ML-r2SCAN+rVV10 gives C10H9BrO3 in P21 a hole effective mass m_h* of 7.8 m₀. ML-r2SCAN meta-GGA gives monoclinic strontium rhodium tantalum oxide Sr2RhTaO6 in P2_1/c, No. 14 a hole effective mass m_h* of 2.99 m₀. ML-r2SCAN+rVV10 gives Ra8Sb5H2 in P42/mbc a hole effective mass m_h* of 1.08 m₀. an ML model of a calculation of effective masses (r2SCAN on HSE06's structure, without spin-orbit coupling) predicts that tetragonal CuAu3Ga2Al2Te8 in P-4, No. 81 has a direction-averaged hole mass of 0.43 m₀. ML-r2SCAN meta-GGA gives rhombohedral Mg2GaAsO6 in R3, No. 146 a hole effective mass m_h* of 4.9 m₀. ML-r2SCAN+rVV10 predicts that monoclinic C13H21AgO4 in Cc, No. 9 has a hole effective mass m_h* of 10.3 m₀. ML-r2SCAN meta-GGA predicts that monoclinic C14H13N3O6 in P2_1, No. 4 has a hole effective mass m_h* of 11.1 m₀. ML-r2SCAN+U predicts that triclinic Ca2As8Cr5Ti5O30 in P-1, No. 2 has a hole effective mass m_h* of 17.4 m₀. ML-r2SCAN+rVV10 predicts that monoclinic C6H10Cl6N4Sn in P2_1/c, No. 14 has a hole effective mass m_h* of 6.3 m₀. ML-r2SCAN meta-GGA gives hexagonal SrGaPO in P6_3mc, No. 186 a hole effective mass m_h* of 0.65 m₀. ML-r2SCAN+U predicts that triclinic Mn3SF5 in P-1, No. 2 has a hole effective mass m_h* of 2.57 m₀. ML-r2SCAN+rVV10 predicts that Cs3Rb2FrAs2 in P3m1 has a hole effective mass m_h* of 2.22 m₀. ML-r2SCAN+rVV10 gives trigonal potassium strontium scandium chloride KSrScCl6 in P-31c, No. 163 a hole effective mass m_h* of 9.0 m₀. ML-r2SCAN+rVV10 gives NaHCl2 in R-3m a hole effective mass m_h* of 2.75 m₀. ML-r2SCAN+rVV10 predicts that tetragonal francium hafnium sulfide Fr4HfS4 in I-42m, No. 121 has a hole effective mass m_h* of 3.4 m₀. ML-r2SCAN+rVV10 predicts that tetragonal cesium sodium lithium selenide CsNaLi2Se2 in P4mm, No. 99 has a hole effective mass m_h* of 1.23 m₀. ML-HSE06 with spin-orbit coupling where it matters, averaged at 300 K, over all directions predicts that AgMg2InTe4 in Pmn21 (carriers: holes) has an avg. m_h* at the HSE06 level of 0.77 m₀. ML-r2SCAN meta-GGA gives cubic rubidium silver yttrium fluoride Rb2AgYF6 in Fm-3m, No. 225 a hole effective mass m_h* of 3.21 m₀. ML-r2SCAN meta-GGA predicts that cubic radium indium niobium oxide Ra2InNbO6 in Fm-3m, No. 225 has a hole effective mass m_h* of 2.32 m₀. ML-r2SCAN meta-GGA gives NdEr3In4O12 in P1 a hole effective mass m_h* of 2.83 m₀. ML-r2SCAN+rVV10 predicts that monoclinic C14H8N6O2 in P2_1/c, No. 14 has a hole effective mass m_h* of 5.4 m₀. ML-r2SCAN+rVV10 gives monoclinic SrIn2I4Cl4 in C2/m, No. 12 a hole effective mass m_h* of 2.85 m₀. ML-r2SCAN+rVV10 gives tetragonal radium titanium nitride RaTiN2 in I-42d, No. 122 a hole effective mass m_h* of 1.03 m₀. ML-r2SCAN meta-GGA predicts that hexagonal Ba2Cu2O(BO3)2 in P-6c2, No. 188 has a hole effective mass m_h* of 4.9 m₀.